According to ML-r2SCAN+rVV10, P42/mnm MgF2(110) on Pm-3n Nb3Au(111) (remark: this method failed a lab check) has a work of separation of 1.0 J/m².
According to ML-r2SCAN+rVV10, a Cu3Au (100) (Pm-3m)/CuSe2 (101) (Pnnm) junction (remark: this method failed a lab check) has a work of separation of 2.2 J/m².
According to ML-r2SCAN+rVV10, an YN (100) (Fm-3m)/Pb2O3 (100) (P21/c) junction (remark: this method failed a lab check) has a work of separation of 1.0 J/m².
At the ML-r2SCAN+rVV10 level, a MoN (10-10) (P63mc)/Cs2S (100) (Pnma) junction (remark: this method failed a lab check) shows a work of separation of 0.6 J/m².
At the ML-r2SCAN+rVV10 level, a SrSn2As2 (0001) (R-3m)/Pt5Se4 (001) (P21/c) junction (remark: this method failed a lab check) shows a work of separation of 0.8 J/m².
According to ML-r2SCAN+rVV10, an YF3 (010) (Pnma)/AgCu2PS4 (010) (Pmn21) junction (remark: this method failed a lab check) has a work of separation of 0.3 J/m².
According to ML-r2SCAN+rVV10, a MgAl2O4 (100) (Fd-3m)/Bi2Te3 (0001) (R-3m) junction (remark: this method failed a lab check) has a work of separation of 0.5 J/m².
At the ML-r2SCAN+rVV10 level, I-42d CuGaS2(101) on Fm-3m Rh2P(100), fit 3 (remark: this method failed a lab check) shows a work of separation of 2.3 J/m².
At the ML-r2SCAN+rVV10 level, a ScSe (100) (Fm-3m)/Cu (100) (Fm-3m) junction, lattice match 3 (remark: this method failed a lab check) shows a work of separation of 1.6 J/m².
According to ML-r2SCAN+rVV10, a BaPdS2 (110) (Cmcm)/AgScSe2 (10-14) (P-3m1) junction (remark: this method failed a lab check) has a work of separation of 0.6 J/m².
At the ML-r2SCAN+rVV10 level, a CdZnTe2 (001) (P-4m2) [zincblende (100)]/SiB3 (010) (Imma) junction (remark: this method failed a lab check) shows a work of separation of 1.4 J/m².
According to ML-r2SCAN+rVV10, a Sc2Se3 (001) (Fddd)/GeSe (100) (Pnma) junction (remark: this method failed a lab check) has a work of separation of 0.4 J/m².
According to ML-r2SCAN+rVV10, Pnnm NiSb2(010) on F-43m BP(110) (remark: this method failed a lab check) has a work of separation of 1.4 J/m².
At the ML-r2SCAN+rVV10 level, a Ti5Te4 (110) (I4/m)/AlGaAs2 (100) (P-4m2) [zincblende (110)] junction, lattice match 3 (remark: this method failed a lab check) shows a work of separation of 0.6 J/m².
According to ML-r2SCAN+rVV10, P63/mmc Ti(10-10) on Fm-3m Cs2PbCl6(100) (remark: this method failed a lab check) has a work of separation of 1.9 J/m².
According to ML-r2SCAN+rVV10, a LaBi (100) (Fm-3m)/CuGaS2 (101) (I-42d) junction (remark: this method failed a lab check) has a work of separation of 0.8 J/m².
According to ML-r2SCAN+rVV10, I-42m Cu2HgSiTe4(001) on Pnma SrCaSn(001) (remark: this method failed a lab check) has a work of separation of 1.2 J/m².
According to ML-r2SCAN+rVV10, a CaZn2As2 (0001) (P-3m1)/Cu2ZnSnS4 (001) (I-4) junction, lattice match 2 (remark: this method failed a lab check) has a work of separation of 1.1 J/m².
At the ML-r2SCAN+rVV10 level, P31c Si3N4(10-10) on F-43m AlAs(100), fit 2 (remark: this method failed a lab check) shows a work of separation of 2.3 J/m².
According to ML-r2SCAN+rVV10, Pnma YF3(111) on Pm-3m TaIr3(110), fit 3 (remark: this method failed a lab check) has a work of separation of 1.7 J/m².
According to ML-r2SCAN+rVV10, a TiO2 (110) (P42/mnm)/CaMg2N2 (10-11) (P-3m1) junction (remark: this method failed a lab check) has a work of separation of 1.1 J/m².
At the ML-r2SCAN+rVV10 level, P4/nmm CaHBr(001) on Fm-3m HfO2(111) (remark: this method failed a lab check) shows a work of separation of 0.3 J/m².
According to ML-r2SCAN+rVV10, a Sb2S3 (100) (Pnma)/Mg3Nb6O11 (0001) (P-3m1) junction (remark: this method failed a lab check) has a work of separation of 1.1 J/m².
According to ML-r2SCAN+rVV10, a HoNiSb (110) (F-43m)/Ca2SiO4 (100) (Pnma) junction (remark: this method failed a lab check) has a work of separation of 1.1 J/m².
According to ML-r2SCAN+rVV10, an Ag3Sn (100) (Pmmn)/Co2GeS3 (010) (Imm2) junction (remark: this method failed a lab check) has a work of separation of 1.0 J/m².
At the ML-r2SCAN+rVV10 level, a C (111) (Fd-3m)/GaSb (110) (F-43m) junction (remark: this method failed a lab check) shows a work of separation of 3.0 J/m².
According to ML-r2SCAN+rVV10, a TiO2 (112) (I41/amd)/SnSe (100) (Pnma) junction (remark: this method failed a lab check) has a work of separation of 0.3 J/m².
According to ML-r2SCAN+rVV10, a MoSi2 (101) (I4/mmm)/Ba2NF (10-14) (R-3m) junction (remark: this method failed a lab check) has a work of separation of 1.5 J/m².
According to ML-r2SCAN+rVV10, Immm CsS(011) on Fd-3m Si(100), fit 3 (remark: this method failed a lab check) has a work of separation of 0.7 J/m².
According to ML-r2SCAN+rVV10, a CdZnTe2 (100) (P-4m2) [zincblende (110)]/MgO (100) (Fm-3m) junction (remark: this method failed a lab check) has a work of separation of 0.3 J/m².
At the ML-r2SCAN+rVV10 level, a Ni3Ge (111) (Pm-3m)/GeTe (100) (Fm-3m) junction (remark: this method failed a lab check) shows a work of separation of 1.8 J/m².
According to ML-r2SCAN+rVV10, a TaB2 (0001) (P6/mmm)/MoP (10-11) (P-6m2) junction (remark: this method failed a lab check) has a work of separation of 4.9 J/m².